# A fitted model's guesses for possibly hypothetical materials

ML-r2SCAN run on orthorhombic CrNiB2 (No. 38) finished: abs(P(EF)) = 0 %